These calculated values have been blurred a little, so none is exact

With approximate HSE06, we obtain for the H_i-O_i pair in alpha-Al2O3 (R-3c) a binding energy (positive if they attract) (between neutral defects) of 1.86 eV.
Calculations on Nb on Hf's site next to S on O's site in monoclinic HfO2 with approximate HSE06 (remark: Nb_Hf–S_O(+7) may not be converged; the host may rearrange around S_O(+6); S_O(+6) may not be converged; a level of Nb_Hf–S_O may be missing) yield a pair binding energy at total charge +7 of -0.93 eV.
Calculations on the 1NN complex of Ga substituting for Hf with one Sr atom in place of a host Hf atom in HfZrO4 (Pc) (an ordered alloy) with approximate HSE06 (remark: the host may rearrange around Ga_Hf–Sr_Hf(-1)) yield a binding energy of the pair in charge state -1 of 1.46 eV.
Calculations on Hf on the Al sublattice next to substitutional Ga on the Al site in wurtzite AlN with approximate HSE06 yield an energy lowering upon pairing, Ga_Al(0) + Hf_Al(+1) → Ga_Al–Hf_Al(+1) of -0.02 eV.
With approximate HSE06, we obtain for arsenic in place of one nitrogen atom paired with an extra, interstitial lithium atom in wurtzite GaN a binding energy (positive if they attract) (Fermi level at the conduction band's bottom) of 0.3 eV.
Calculations on the Al_Si-B_Si complex in 3C-SiC (F-43m) with approximate HSE06 yield a binding energy when E_F lies at the conduction band's bottom of -0.53 eV.